Estimates, from a fitted model

ML-estimated lattice parameter a [Å]:
Mg2NbP3 [Fm-3m, No. 225] | 6.44
SrAl2Ga2 [I4/mmm, No. 139] | 4.410
GaNbFe2 [Fm-3m, No. 225] | 5.948
Mg3Fe2 [P4_132, No. 213] | 7.96
Ta2GeN [P6_3/mmc, No. 194] | 3.160
VSnRh [P-62m] | 5.980
Bi4Te7Ge0.25Sn0.75 [P-3m1, No. 164] | 4.344
RbAl3Se2O6F6 [P6_3mc, No. 186] | 6.48
SmMn4Sn8 [I4/mmm, No. 139] | 7.46
LaRh2Sn [I4/mmm] | 4.963
Ca3NdRu2O9 [P6_3/mmc, No. 194] | 6.71
Sc2AuO5 [P4/ncc, No. 130] | 6.63
BaNa2P2FeO8 [P-3m1, No. 164] | 5.572
NaPrZnSb2 [P-3m1, No. 164] | 4.574
MnPt0.9Pd4.1P [P4/mmm, No. 123] | 3.843
K2.94Rb0.06MnF7 [P4/mbm, No. 127] | 8.22
Cs2MgSi [P6_3/mmc, No. 194] | 5.952
LiAl0.48Co0.52O2 [R-3m] | 2.927
Mg0.25Mn0.25Cd0.225Zn0.025In0.17AsSe3 [R-3, No. 148] | 9.17
NdIO [P4/nmm, No. 129] | 4.090
Mg2LuIr5B2 [P4/mbm, No. 127] | 9.93
CuCo2S2.1Se1.9 [Fd-3m, No. 227] | 9.26
SrCo12 [I4/mmm, No. 139] | 8.59
SnHg6Br5.9N4Cl0.1 [P2_13, No. 198] | 9.71